This thesis concerns As$_3$NdSc$_2$, which has an ML-estimated bulk modulus K of 74 GPa.
This thesis concerns Li$_{0.03}$Na$_{0.97}$SnAsS$_4$, which has an ML-estimated band gap of 2.1 eV.
This thesis concerns Li2TlGa3H2S7, which has an ML-estimated band gap of 3.8 eV.
This thesis concerns CdGa$_{1.8}$In$_{0.2}$Se$_4$, which has an ML-estimated band gap of 2.0 eV.